Properties predicted by machine learning (not simulated directly)

Formula	Symmetry	Functional	ΔE_f [eV per atom]
Ba2Gd(BO3)2Cl	P21/m	ML-r2SCAN meta-GGA	-3.18
La2SiO6	Pbcn	ML-r2SCAN meta-GGA	-3.19
CaV2O6	Pnma	ML-HSE06 hybrid DFT	-2.66
Sb2GeO7	P21/m	ML-r²SCAN+rVV10	-1.57
Y3Zr3In2Ni3Pt22	Pm	ML-r2SCAN meta-GGA	-0.84
Sc4AsTe2Se	P2/m	ML-r2SCAN meta-GGA	-1.55
La2Pt3AgAl4	I41md	ML-r2SCAN meta-GGA	-0.99
CoS	F-43m	ML-r²SCAN+rVV10	-0.48
SrAg2ZnGa	Imm2	ML-r2SCAN meta-GGA	-0.25
Pd3Pt2Zn	Cmmm	ML-r2SCAN meta-GGA	-0.25
ScMgZnAl	Pmmm	ML-r2SCAN meta-GGA	-0.30
Fe2SBr2	F222	ML-r²SCAN+rVV10	-0.60